Surrogate-model predictions

crystal, symmetry, system, functional, remark, result
monoclinic HfO2, P21/c, interstitial F next to interstitial Na, estimated HSE06 hybrid DFT, shallow levels aren't counted, transition level above valence band (+1/0) 1.06 eV
monoclinic ZrO2, "P2_1/c, No. 14", phosphorus-hydrogen pair (P_Zr–H_i), ML-predicted HSE06 hybrid DFT, -, binding energy (positive if they attract) (Fermi level at mid-gap) 0.56 eV
2H-WS2, "P6_3/mmc, No. 194", oxygen-yttrium pair (OS–YW), estimated HSE06 hybrid DFT, shallow levels aren't counted, transition level above valence band (-1/-2) 0.83 eV
α-Al2O3, -, carbon-iron pair (CAl–FeAl), surrogate HSE06 hybrid DFT, shallow levels aren't counted, transition level above valence band (-1/-2) 5.14 eV
hafnon (HfSiO4), -, tin-nitrogen pair (Sn_Hf–N_i), surrogate HSE06 hybrid DFT, -, binding energy (positive if they attract) (Fermi level at the valence band's top) 0.42 eV
tetragonal SrTiO3, "I4/mcm, No. 140", cadmium-nickel pair (Cd_Ti–Ni_i), ML-predicted HSE06 hybrid DFT, -, binding energy (positive if they attract) (Cd_Ti(-2) + Ni_i(0) → Cd_Ti–Ni_i(-2)) 0.28 eV
cubic InP, "F-43m, No. 216", arsenic-sulfur pair (AsIn–SP), surrogate HSE06 hybrid DFT, -, binding energy (positive if they attract) (between neutral defects) 0.71 eV
2H-MoS2, "P6_3/mmc, No. 194", aluminum-tantalum pair (AlMo–TaMo), estimated HSE06 hybrid DFT, shallow levels aren't counted, transition level above valence band (-1/-2) 0.34 eV